Learned estimates of DFT results for possibly hypothetical materials (not simulated directly)

LaNi3 on Ge(110) | ML-r²SCAN with HSE06 band edges (remark: this method failed a lab check) | E_c − E_F at the interface 0.6 eV
InP3/InGaAs2(001) interface | ML-r²SCAN with HSE06 band edges (remark: this method failed a lab check) | E_c − E_F at the interface 0.0 eV
LaZn4 on AlGaN2(000-1) | ML-r²SCAN with HSE06 band edges (remark: this method failed a lab check) | E_c − E_F at the interface 2.2 eV
TiGa3/GaN(10-10) interface | ML-r²SCAN with HSE06 band edges (remark: this method failed a lab check) | E_c − E_F at the interface 0.6 eV
TaNi2Ga/Ga2AsSb(001) interface | ML-r²SCAN with HSE06 band edges (remark: this method failed a lab check) | E_c − E_F at the interface 0.1 eV
Mo2C/AlN(000-1) interface | ML-r²SCAN with HSE06 band edges (remark: this method failed a lab check) | E_c − E_F at the interface 2.9 eV
Pd2Ge/Si(110) interface, with Ba segregated at the interface | ML-r²SCAN with HSE06 band edges (remark: this method failed a lab check) | E_c − E_F at the interface 0.6 eV
ScB12/4H-SiC(000-1) interface | ML-r²SCAN with HSE06 band edges (remark: this method failed a lab check) | E_c − E_F at the interface 1.9 eV
Nb2Se3/AlN(000-1) interface | ML-r²SCAN with HSE06 band edges (remark: this method failed a lab check) | E_c − E_F at the interface 3.2 eV
HfSi/AlGaN2(0001) interface | ML-r²SCAN with HSE06 band edges (remark: this method failed a lab check) | E_c − E_F at the interface 1.4 eV
NbNi3 on ZnO(000-1) | ML-r²SCAN with HSE06 band edges (remark: this method failed a lab check) | E_c − E_F at the interface 0.2 eV
TaPd2/GaAs(001) interface | ML-r²SCAN with HSE06 band edges (remark: this method failed a lab check) | E_c − E_F at the interface 0.6 eV
W2B/Ga2AsSb(110) interface | ML-r²SCAN with HSE06 band edges (remark: this method failed a lab check) | E_c − E_F at the interface 0.0 eV
YAu on AlGaN2(000-1) | ML-r²SCAN with HSE06 band edges (remark: this method failed a lab check) | E_c − E_F at the interface 1.6 eV
ZrIr2/Si(001) interface, with Er segregated at the interface | ML-r²SCAN with HSE06 band edges (remark: this method failed a lab check; 4f levels left out) | E_c − E_F at the interface 0.4 eV
HfB2/Si(110) interface | ML-r²SCAN with HSE06 band edges (remark: this method failed a lab check) | E_c − E_F at the interface 0.4 eV
Zr3Si2/O-terminated diamond(001) interface | ML-r²SCAN with HSE06 band edges (remark: this method failed a lab check) | E_c − E_F at the interface 3.2 eV
W5Si3/H-terminated diamond(110) interface | ML-r²SCAN with HSE06 band edges (remark: this method failed a lab check) | E_c − E_F at the interface 4.9 eV
Zr2Rh/3C-SiC(001) interface | ML-r²SCAN with HSE06 band edges (remark: this method failed a lab check) | E_c − E_F at the interface 0.4 eV
Ta2Co on 6H-SiC(0001) | ML-r²SCAN with HSE06 band edges (remark: this method failed a lab check) | E_c − E_F at the interface 0.9 eV
Ta3B4/SiGe(110) interface | ML-r²SCAN with HSE06 band edges (remark: this method failed a lab check) | E_c − E_F at the interface 0.6 eV
Ti3Ir/6H-SiC(0001) interface | ML-r²SCAN with HSE06 band edges (remark: this method failed a lab check) | E_c − E_F at the interface 0.6 eV
ScRh3/BeTe(001) interface | ML-r²SCAN with HSE06 band edges (remark: this method failed a lab check) | E_c − E_F at the interface 1.8 eV
OsO2/Si(111) interface | ML-r²SCAN with HSE06 band edges (remark: this method failed a lab check) | E_c − E_F at the interface 0.4 eV
CoP/SiGe(001) interface | ML-r²SCAN with HSE06 band edges (remark: this method failed a lab check) | E_c − E_F at the interface 0.7 eV
MoNi3 on CdTe(001) | ML-r²SCAN with HSE06 band edges (remark: this method failed a lab check) | E_c − E_F at the interface 0.5 eV
Mo3P on InGaAs2(001) | ML-r²SCAN with HSE06 band edges (remark: this method failed a lab check) | E_c − E_F at the interface 0.0 eV
V3Rh/Si(111) interface | ML-r²SCAN with HSE06 band edges (remark: this method failed a lab check) | E_c − E_F at the interface 0.5 eV
PdCoO2/3C-SiC(001) interface | ML-r²SCAN with HSE06 band edges (remark: this method failed a lab check) | E_c − E_F at the interface 0.3 eV
MoIr/CdZnTe2(110) interface | ML-r²SCAN with HSE06 band edges (remark: this method failed a lab check) | E_c − E_F at the interface 0.4 eV
YGa/BAs(110) interface | ML-r²SCAN with HSE06 band edges (remark: this method failed a lab check) | E_c − E_F at the interface 1.5 eV
ZrGa2 on β-Ga2O3(-201) | ML-r²SCAN with HSE06 band edges (remark: this method failed a lab check) | E_c − E_F at the interface -0.2 eV